ML estimates (not simulated directly).

Formula & Space group & System & Functional & Remark & Result \\
\hline
Mn$_2$Ir$_4$SnSb & P4/mmm & - & ML-r²SCAN & - & shear modulus of elasticity 81 GPa \\
silicon-antimony-selenium glass (36 at.% Si, 6 at.% Sb and 58 at.% Se) & - & - & an ML model of a learned potential & - & mass per unit volume 3.3 g cm⁻³ \\
LiAg2VS4 & Pmn21 & S migration by the vacancy mechanism, charge: -2, path: the easiest & ML-HSE06 on a learned potential's paths & - & migration barrier E$_m$ 0.6 eV \\
SrCaMg2ScInTe6 & P-1 & - & ML-DD-RSH-CAM with spin-orbit coupling & - & estimated VBM–CBM gap 1.3 eV \\
Hf$_{27.3}$Ba$_{9.1}$O$_{63.6}$ glass & - & - & ML-r2SCAN with HSE06's shift & a learned potential made the glass; this method failed a lab check & estimated E$_{Tauc}$ 5.5 eV \\
B$_{17.3}$Ge$_{9.3}$Si$_{9.3}$La$_{6.3}$O$_{29}$N$_{29}$ glass & - & - & ML-r2SCAN+rVV10 & a learned potential made the glass & formation energy -1.8 eV per atom \\
Y$_{12.4}$Si$_{9.7}$Ta$_9$La$_{3.4}$O$_{65.5}$ glass & - & - & ML-HSE & a learned potential made the glass & estimated E$_g$ including tail states 5.2 eV \\
Te7S11 & P3m1 & - & ML-r2SCAN+rVV10 & - & formation energy from the elements 0.1 eV per atom \\